According to ML-r2SCAN, a-Si-Ta-Al-O-N (cation ratio Si:Ta:Al = 41:41:18, N/(N+O) = 0.21) (remark: a learned potential made the glass) has a formation energy E_f of -2.5 eV per atom.
According to ML-r²SCAN+D3, a-As–S (24 at.% As and 76 at.% S) (remark: a learned potential made the glass) has a formation energy E_f of 0.0 eV per atom.
According to ML-r2SCAN, a-SiYTaOx (Si:Y:Ta = 73:20:7) (remark: a learned potential made the glass) has a formation energy E_f of -3.1 eV per atom.
At the ML-r2SCAN level, amorphous S92Ta8 oxynitride with 25% N (remark: a learned potential made the glass) shows a formation energy E_f of -1.7 eV per atom.